crystal; functional; barrier height Φ_Bn [eV]
Os (0001) deposited on rhombohedral perovskite-structured LaAlO3 (10−14); ML-r2SCAN+rVV10 with HSE06 band edges; 1.89
Na (110) deposited on thortveitite-structured Sc2Si2O7 (111); ML-r2SCAN+rVV10 with HSE06 band edges; 1.12
Na (110) deposited on rutile-structured MgF2 (100); ML-r2SCAN+rVV10 with HSE06 band edges; 1.21
Nb (110) deposited on Ga2O3 (0001) (corundum type); ML-r2SCAN+rVV10 with HSE06 band edges; 0.69